Estimates, from a fitted model

# ML-estimated elastic constant C44 [GPa]; ML-estimated melting point [K]; ML-estimated enthalpy of formation from the elements [eV/atom]; ML-estimated Young's modulus [GPa]
Cs2Ca2SF12: 9.3, 724, -3.16, 25
Sr(HS)2: 10.6, 812, -1.10, 27
Ta0.6Mo0.4: 61, 2815, -0.16, 200
cubic Ba0.1Sr0.9O (space group Fm-3m): 53, 2455, -3.04, 130
PrFe0.83AsRu0.17O: 50, 1754, -1.92, 120
Sn2Bi2O7: 83, 1574, -1.66, 200
hexagonal S0.15Se0.85 (space group P63/mmc): 13.4, 471, 0.01, 25
Mo0.25Ge0.75Se2: 12.2, 911, -0.39, 35
cubic Fe0.06Pt0.94 (space group Fm-3m): 86, 1815, -0.01, 190
Hf0.9Pd0.1: 55, 2001, -0.19, 120
Li8La6Fe9Ge11: 43.1, 1288, -0.51, 100
Ta0.84Cr0.16: 73, 2424, 0.00, 200
cubic MnNiCu2 (space group Fm-3m): 96, 1312, -0.06, 140
Sr2H3Br: 24.3, 1193, -1.11, 61
Ni0.91C0.09: 108, 1450, 0.00, 210
Fe0.72Ni0.28: 102, 1529, -0.01, 150
Zr7Si: 50, 1846, -0.36, 130
CeB2: 103, 2476, -0.70, 260
SrSc2O4: 87, 2392, -3.73, 210
Ga0.91Sc0.09N: 87, 2124, -0.81, 240
PbMg0.1Nb0.9O3: 51, 1380, -2.29, 110
cubic AlAu (space group Pm-3m): 58, 1181, -0.40, 110
RbCaBr3: 6.8, 970, -2.29, 23
K3Na0.9Cs0.1W2O8: 15.8, 1117, -2.33, 41